Estimates for ideal, clean interfaces

{"formula": "Pm-3m AuZn(100) on Cmcm TaB(111)", "xc": "surrogate r²SCAN+rVV10", "work of separation W_sep [J m-2]": 3.09}
{"formula": "Pm-3m RuAl(100) on P63/mmc Pt2B(10-10)", "xc": "surrogate r²SCAN+rVV10", "work of separation W_sep [J m-2]": 4.96}
{"formula": "CuAu(101) bonded to Sn-terminated SrSnO3(010)", "xc": "surrogate r²SCAN+rVV10", "remark": "this method failed a lab check: a work of adhesion's change between two substrates", "work of separation W_sep [J m-2]": 1.3}
{"formula": "TiN(001) on LaInO3(100) (orthorhombic perovskite structure)", "xc": "surrogate r²SCAN+rVV10", "remark": "this method failed a lab check: a work of adhesion's change between two substrates", "work of separation W_sep [J m-2]": 1.95}
{"formula": "Ti2N(110) (P4_2/mnm) on Ni3Se2(10-11) (R32)", "xc": "surrogate r²SCAN+rVV10", "work of separation W_sep [J m-2]": 3.63}
{"formula": "Al3Sc(111) bonded to BaO-terminated BaTiO3(001)", "xc": "surrogate r²SCAN+rVV10", "remark": "this method failed a lab check: a work of adhesion's change between two substrates", "work of separation W_sep [J m-2]": 0.74}
{"formula": "Cu3Au(111) on KCl(001) (rock salt structure)", "xc": "surrogate r²SCAN+rVV10", "remark": "this method failed a lab check: a work of adhesion's change between two substrates", "work of separation W_sep [J m-2]": 0.39}
{"formula": "Nb2C(100) (Pnma) on Hf3AlN(001) (Cmcm)", "xc": "surrogate r²SCAN+rVV10", "work of separation W_sep [J m-2]": 3.27}
{"formula": "Ti3B4(001) (Immm) on Nb2C(100) (Pnma)", "xc": "surrogate r²SCAN+rVV10", "work of separation W_sep [J m-2]": 4.13}
{"formula": "CuAl2(110) (I4/mcm) on Sb2Te3(0001) (R-3m)", "xc": "surrogate r²SCAN+rVV10", "remark": "this method failed a lab check: work of separation", "work of separation W_sep [J m-2]": 0.65}
{"formula": "TaB(111) (Cmcm) on Cr3Si(100) (Pm-3n)", "xc": "surrogate r²SCAN+rVV10", "work of separation W_sep [J m-2]": 4.78}
{"formula": "NbP(001) (I4_1md) on MgAu(100) (Pm-3m)", "xc": "surrogate r²SCAN+rVV10", "work of separation W_sep [J m-2]": 3.72}
{"formula": "ScAl3(111) (Pm-3m) on WN(0001) (P-6m2)", "xc": "surrogate r²SCAN+rVV10", "work of separation W_sep [J m-2]": 5.18}
{"formula": "Mg(10-10) (P6_3/mmc) on GaGeTe(0001) (R-3m)", "xc": "surrogate r²SCAN+rVV10", "remark": "this method failed a lab check: work of separation", "work of separation W_sep [J m-2]": 0.35}
{"formula": "SmRh(100) (Pm-3m) on Al2O3(01-12) (R-3c)", "xc": "surrogate r²SCAN+rVV10", "remark": "this method failed a lab check: work of separation", "work of separation W_sep [J m-2]": 2.25}
{"formula": "MoC(10-10) (P-6m2) on Pr2O2Se(01-11) (P-3m1)", "xc": "surrogate r²SCAN+rVV10", "remark": "this method failed a lab check: work of separation", "work of separation W_sep [J m-2]": 1.43}